RbAlF4 (C2) was studied in ML-DD-r²SCANH with spin-orbit coupling, where its estimated band-gap energy equals 11.26 eV. Within ML-DFT-HSE06, Er<sub>4</sub>Hf<sub>3</sub>GeO<sub>14</sub> (P4<sub>1</sub>2<sub>1</sub>2) (remark: 4f levels left out) is found to have an estimated band-gap energy of 5.76 eV. Within ML-DFT-HSE06, RbSnTe<sub>2</sub> (I4/mcm) is found to have an estimated band-gap energy of 0.00 eV. Ba<sub>5</sub>Nb<sub>4</sub>BiB<sub>3</sub>O<sub>21</sub> (P-3m1) was studied in ML-DD-RSH-CAM with spin-orbit coupling, where its estimated band-gap energy equals 4.58 eV. Li2Ba3Te2F4 (I4/mmm) was studied in ML-DFT-HSE06, where its estimated band-gap energy equals 3.25 eV. Within ML-DFT-HSE06, SrPr2Sc2O7 (I4/mmm) (remark: 4f levels left out) is found to have an estimated band-gap energy of 4.99 eV. Hf<sub>5</sub>MnRu<sub>4</sub> (P4/mmm) was studied in ML-DFT-HSE06, where its estimated band-gap energy equals 0.00 eV. Within ML-HSE06+D3, NbP<sub>17</sub>N<sub>18</sub> (Cm) is found to have an estimated band-gap energy of 1.59 eV. CoRu<sub>5</sub>Al<sub>6</sub> (Immm) was studied in ML-DFT-HSE06, where its estimated band-gap energy equals 0.00 eV. Ca<sub>3</sub>Al<sub>2</sub>O<sub>6</sub> (I-4) was studied in ML-DFT-HSE06, where its estimated band-gap energy equals 5.27 eV. Within ML-GW (G₀W₀@r²SCAN), Cs<sub>6</sub>MgTl<sub>6</sub>Sn<sub>6</sub> (R-3) is found to have an estimated band-gap energy of 1.31 eV. Ag3IrF8 (P1) was studied in ML-DFT-HSE06, where its estimated band-gap energy equals 1.06 eV. Within ML-DFT-HSE06, CuMgMo2N3 (Pm) is found to have an estimated band-gap energy of 0.00 eV. Within ML-DFT-HSE06, FeOCl-type ZrNBr is found to have an estimated band-gap energy of 2.78 eV. RbTlSe<sub>2</sub> (R-3m) was studied in ML-DFT-HSE06, where its estimated band-gap energy equals 1.01 eV. Within ML-DD-r²SCANH with spin-orbit coupling, Zn<sub>2</sub>CuO<sub>3</sub> (Cc) is found to have an estimated band-gap energy of 2.63 eV.